Machine-learning estimates:

* Ca₂Cu₃AgSn₄ (P-4m2): ML-r²SCAN elastic tensor component C12 45 GPa